# Output of a DFT surrogate for real and hypothetical materials (not simulated directly)

With ML-r2SCAN+rVV10, we obtain for amorphous La40Al21Bi21Ti18 oxide (remark: a learned potential made the glass) a formation energy of -3.1 eV per atom.

Calculations on the Ga_Cd defect in Ag2CdSiTe4 (I-42m, no. 121) (in the growth that favours it most) with ML-r2SCAN+rVV10 with HSE06 band edges (remark: further charges may be stable) yield a formation energy ΔE_f with the Fermi level at the center of the bandgap of 0.7 eV.